Properties predicted by machine learning (not calculations)

* AuGaO5Si (Cmcm), neutral oxygen-site vacancy, O-rich: ML-r²SCAN defect formation enthalpy ΔH_f 2.63 eV
* Ge2ON2(100) [Cmc21]/InGaO3(0001) [P63/mmc] junction: ML-r²SCAN+rVV10 (remark: this method failed a lab check) W_sep 2.52 J/m^2
* (110)-oriented Er15Hg5N3S2 surface (Pm-3m): ML-r²SCAN specific surface energy 1.33 J/m^2
* (0001)-oriented In2S5Sb2 surface (P-3m1): ML-r²SCAN+rVV10 specific surface energy 0.14 J/m^2